Estimates for ideal, clean interfaces

SrMoO4 (001) with a Cu (001) overlayer; estimated r²SCAN+rVV10 (remark: this method failed a lab check: a work of adhesion's change between two substrates); work of separation W_sep 0.69 J/m²
monoclinic Ni3Sn4 (001)/fcc Ag (110) interface; estimated r²SCAN+rVV10; work of separation W_sep 1.78 J/m²
La(111) on TaN(11−20) (ε-TaN structure); estimated r²SCAN+rVV10 (remark: this method has passed no lab check, and failed one on pairs that react); work of separation W_sep 2.84 J/m²
cubic ZrB12 (110)/cubic Pd16S7 (110) interface; estimated r²SCAN+rVV10; work of separation W_sep 3.24 J/m²